{"formula": "BePdO3", "sg": "P63mc", "xc": "ML-r2SCAN meta-GGA", "E_CB2 − E_CB1 [eV]": 0.07}
{"formula": "Tc₅Po₂Se₃S₅", "sg": "C2", "xc": "ML-r2SCAN+rVV10 shifted to the HSE06 gap", "predicted absorption onset relative to the band gap [eV]": 0.274}
{"formula": "AgSc8Ga2", "sg": "C2/m", "xc": "ML-r2SCAN meta-GGA", "dip reflectance [%]": 45.0}
{"formula": "ZnAs2", "sg": "P21/c", "case": "O on As's site, in the growth that favours it most", "xc": "ML-r2SCAN with HSE06 band edges", "remark": "further charges may be stable", "defect formation energy at the valence band maximum (q = 0) [eV]": 2.13}
{"formula": "PdSeS4", "sg": "C2/c", "xc": "ML-r2SCAN shifted to the HSE06 gap", "predicted absorption onset relative to the band gap [eV]": 0.233}
{"formula": "SnTeO", "sg": "C2/m", "xc": "ML-r2SCAN+rVV10", "real relative permittivity (n² − k²) at 633 nm": 7.1}
{"formula": "strontium zinc oxysulfide", "sg": "Pnma", "xc": "ML-r2SCAN meta-GGA", "strongest IR peak position [1/cm]": 352}
{"formula": "Ru₂Ge₃", "sg": "Pbcn", "case": "In(Ge) defect", "xc": "ML-r2SCAN with HSE06 band edges", "remark": "further charges may be stable", "(0/-) charge transition level below the CBM [eV]": 0.84}